These calculated values have been blurred a little, so none is exact

Task: estimate the approximate HSE06 result for La at a site normally held by Hf paired with an interstitial H atom at nearest-neighbour distance in polar orthorhombic HfO2.
Answer: neutral complex dissociation energy 5.01 eV